# Values estimated by a neural network for possibly hypothetical materials (not first-principles results)

| Formula | Symmetry | System | Method | Remark | Result |
|---|---|---|---|---|---|
| a-In$_{0.53}$Zn$_{0.34}$Si$_{0.13}$O$_{1.395}$ | - | - | ML-r²SCAN+rVV10 | a learned potential made the glass | material density 5.9 g/cm^3 |
| NiInSe$_2$ | #122 | $\mathrm{Ni_{i}}$ diffusion, path: the easiest | ML-r²SCAN on a learned potential's paths | - | migration energy barrier 0.4 eV |
| GeAs$_4$Se$_8$ | #146 | $\mathrm{Ge_{As}}$ | ML-DD-RSH-CAM | further charges may be stable | E(+/0) - E$_{VBM}$ 0.5 eV |
| Fe2Pt2B | P4/mbm | - | ML-DFT-r2SCAN | - | E$_f$ -0.2 eV per atom |
| BiMnS2 | Pnma | neutral S vacancy, S-rich | ML-HSE06+D3 | - | formation enthalpy 1.8 eV |
| Li2Nb3O6 | P63/mcm | (21-30) surface | ML-DFT-r2SCAN | - | adsorption energy E$_{ads}$ of H at the r2SCAN level -0.8 eV |
| SrNiSi$_2$ | #166 | - | ML-DFT-r2SCAN | - | plasma energy 4.6 eV |
| YMoSbO7 | P-3 | (0001) surface, from the bulk band edges | ML-DFT-r2SCAN | - | E$_{vac}$ − E$_{VBM}$ 8.9 eV |
| SrCd$_2$Ga$_3$As$_6$Pt$_8$ | #156 | - | ML-DFT-r2SCAN | - | E$_f$ -0.6 eV per atom |
| Pd$_4$Pt$_4$Se | #139 | (112) face | ML-DFT-r2SCAN | - | work function φ 5.1 eV |
| BaSr$_3$O$_4$ | #65 | temperature: 300 K | ML-DFT-r2SCAN | - | monoisotopic lattice thermal conductivity 4 W/m-K |
| Co$_{0.6}$Al$_{0.06}$Ta$_{0.04}$P$_{0.3}$ amorphous alloy | - | - | ML-DFT-r2SCAN | a learned potential made the glass | energy of formation from the elements -0.3 eV per atom |
| GaP/Al0.75Ga0.25As0.75Sb0.25 on In0.1875Al0.8125P(110) | - | - | ML-HSE06 + SOC | this method failed a lab check | VBO (GaP − Al$_{0.75}$Ga$_{0.25}$As$_{0.75}$Sb$_{0.25}$) -0.6 eV |
| BiTaTcO6 | P-1 | - | ML-DFT-HSE06 | - | E$_f$ -2.0 eV per atom |
| Ta2Rh | Pnma | - | ML-r²SCAN, quasi-harmonic to first order | - | α$_V$/3 at 300 K (r2SCAN) 6 ×10⁻⁶ K⁻¹ |
| BL TaNi$_2$Te$_2$ | - | - | ML-r²SCAN+rVV10 | this method failed a lab check | interfacial work of separation 0.37 J/m2 |
| HfSn on AlAs(001) | - | - | ML-r²SCAN with HSE06 band edges | this method failed a lab check | n-type SBH 0.7 eV |
| Ca3AlFe2B3O12 | P-1 | - | ML-DFT-r2SCAN | - | electron effective mass m* 35 m0 |
| Ag(111) on YSi(111) (CrB type) | - | - | ML-r²SCAN+rVV10 | this method failed a lab check | ideal work of separation (W$_{sep}$) 1.9 J/m2 |
| Cs$_2$B$_3$ON$_3$ | #155 | - | ML-r²SCANh | - | electronic dielectric constant 3.3 |
| Sc$_2$Pd$_3$Ga$_2$ | #12 | - | ML-DFT-r2SCAN | - | modulus of rigidity (G) 42 GPa |
| SrZnS2 | P21/c | Sr and Zn on each other's sites, charge: 0 | ML-DFT-r2SCAN | - | close anti-site pair energy 2.8 eV |
| ZrW2 on AlGaN2(000-1) | - | - | ML-r²SCAN with HSE06 band edges | this method failed a lab check | n-type SBH 1.0 eV |
| K$_2$LiSb | #63 | (023) face, from the bulk band edges | ML-r²SCAN+rVV10 | - | E$_{vac}$ − E$_{VBM}$ 2.7 eV |
| tetragonal BaTiO$_3$(100) covered by α-Tl(10$\bar{1}$1) | - | - | ML-r²SCAN+rVV10 | this method failed a lab check | separation work 0.7 J/m2 |
| CdSbP | Pna21 | Cd vacancy | ML-DFT-HSE06 | further charges may be stable | E(0/−) - E$_{VBM}$ 0.1 eV |
| CeNI | #129 | - | ML-r²SCAN+rVV10 | - | E$_f$ -1.8 eV per atom |
| junction between GaAs$_{1-x}$Sb$_x$ (x = 0.25) and In$_{0.1875}$Al$_{0.25}$Ga$_{0.5625}$P on GaAs(001) | - | - | ML-HSE06 + SOC | this method failed a lab check | VBO (GaAs$_{0.75}$Sb$_{0.25}$ − In$_{0.1875}$Al$_{0.25}$Ga$_{0.5625}$P) 0.9 eV |
| barium dichloride (BaCl$_2$) | #189 | temperature: 300 K | ML-r²SCAN+rVV10 | - | monoisotopic lattice thermal conductivity 1.0 W/m-K |
| 3C-SiC(100) covered by TiPt$_8$ | - | - | ML-DFT-r2SCAN | - | areal energy density of the interface 0.3 J/m2 |
| Ba$_5$Lu$_2$Hf$_2$O$_{11}$F$_2$ | #139 | - | ML-DFT-r2SCAN | - | modulus of rigidity (G) 63 GPa |
| junction between GaAs$_{1-x}$Sb$_x$ (x = 0.3125) and In$_{0.1875}$Al$_{0.375}$Ga$_{0.4375}$As on ZnSe(001) | - | - | ML-HSE06 + SOC | this method failed a lab check | VBO (GaAs$_{0.6875}$Sb$_{0.3125}$ − In$_{0.1875}$Al$_{0.375}$Ga$_{0.4375}$As) 0.6 eV |